| Formula | Symmetry | Functional | Remark | Result |
|---|---|---|---|---|
| RbEr2Cu3S5 | Cmcm | ML-r²SCAN | - | hole eff. mass 1.18 mₑ |
| two-layer CaB2N2H10 slab | - | ML-r2SCAN+rVV10 | this method failed a lab check | reversible work of separation per unit interface area 0.277 J/m² |